ML estimates for materials that may not exist (not first-principles results):

Compound, Symmetry, Functional, m_h [m_0]
Au2MgS2, "P41212, no. 92", ML-r2SCAN+rVV10, 0.9
Br4I3STa3, "I4cm, no. 108", ML-r²SCAN, 8